Estimated by a model fitted to DFT

With ML-predicted r2SCAN+rVV10, we obtain for I4/m Ta4N5(100) on Pnma PdGe(101) an interface separation energy of 2.1 J/m^2.